# ML estimates (not simulated directly)

[ML-r²SCAN] BaSrSc₂Cu₂Se₆ (space group Cmcm): upper limit of the phonon spectrum = 274 cm⁻¹
[ML-r²SCAN] C₄H₄Li₂O₆ (space group P2₁/c): upper limit of the phonon spectrum = 3257 cm⁻¹
[ML-r²SCAN] Eu₂BaO₃ (space group Cmc2₁): upper limit of the phonon spectrum = 470 cm⁻¹
[ML-r²SCAN] Y3O4F (space group Cmcm): upper limit of the phonon spectrum = 660 cm⁻¹